| compound | symmetry | system | method | remark | result |
|---|---|---|---|---|---|
| BeGaAsTe | P222_1 | substitutional O on the As site, at the allowed chemical potentials that minimize its formation energy | ML-r²SCAN with HSE06 band edges | further charges may be stable | midgap formation energy 3.36 eV |
| PtSi (011) (MnP type)–Sn (100) interface | - | - | ML-r²SCAN+rVV10 | this method failed a lab check | separation work 1.50 J/m2 |
| lanthanum stannate(110) | Fd-3m | - | an ML model of the study of adsorption in HSE06 (starting from r²SCAN's structures) | - | energy of adsorption of HCOO from the Heyd–Scuseria–Ernzerhof (HSE06) functional -1.68 eV |
| TiN(001) on YVO4(100) (zircon structure) | - | - | ML-r²SCAN+rVV10 with HSE06 band edges | - | n-type SBH 0.15 eV |
| Na2[B(OH)4]I | P1 | - | ML-HSE | - | estimated electronic band gap 5.44 eV |
| V-terminated V3Si (001) (A15 type)–Ir (001) interface | - | - | ML-r²SCAN+rVV10 | this method failed a lab check | separation work 5.89 J/m2 |
| film of PdCoO2 (0001) (R-3m) on K3As (10-10) (P6_3/mmc) | - | - | ML-r²SCAN+rVV10 with HSE06 band edges | this method failed a lab check | n-type SBH -0.01 eV |
| CsNa3Li12Si4O16 | I4/m | - | ML-r²SCAN, quasi-harmonic to first order | - | r2SCAN-calculated average linear thermal expansivity at T = 300 K 18.6 ppm/K |
| P4/mmm CuAu(001) on Fm-3m MgO(100) | - | - | ML-r²SCAN+rVV10 with HSE06 band edges | this method failed a lab check | n-type SBH 2.82 eV |
| TaMnRuSn(110) | F-43m | - | ML-r²SCAN | - | vacuum work function 4.49 eV |
| Sr(001) on TeO2(101) (paratellurite structure) | - | - | ML-r²SCAN+rVV10 | this method failed a lab check | separation work 3.41 J/m2 |
| Rb4InBr5 | I4 | Rb vacancy diffusion, ion charge: 1, path: the easiest | ML-HSE06 on a learned potential's paths | - | diffusion energy barrier 0.35 eV |